Neural-network predictions for real and hypothetical materials (not simulated directly).

Q: What does ML-r²SCAN, averaged at 300 K, over all directions give for Al₂Cd₃Si₃O₁₂ garnet?
A: The mean hole mass is 7.5 mₑ.

Q: What does ML-r²SCAN+rVV10 give for Cu₂H₁₂C₄Se₂ClF (P2₁/c, No. 14)?
A: The hole mass is 6.7 m_e.

Task: estimate the ML-r²SCAN+U result for MoLiSb₂O₈ (Cmmm, No. 65).
Answer: hole mass 5.7 m_e

Task: estimate the ML-HSE06 with spin-orbit coupling where it matters, averaged at 300 K, over all directions result for In₃AsSe₂Te (Cm, No. 8) (carriers: holes).
Answer: mean hole mass in HSE06 0.49 mₑ

Q: What does ML-r2SCAN meta-GGA give for AuInSeS (I212121)?
A: The hole mass is 0.80 m_e.

Q: What does ML-r²SCAN+rVV10 give for Na2TlCrF8 (Cmmm)?
A: The hole mass is 26.3 m_e.

Q: What does ML-r²SCAN+U give for VSb₃P₆O₂₄ (P1, No. 1)?
A: The hole mass is 29.8 m_e.

Q: What does an ML model of a calculation of effective masses (r²SCAN on HSE06's structure, without spin-orbit coupling) give for Ti₂CaO₅ (Pnma, No. 62)?
A: The mean hole mass is 5.5 mₑ.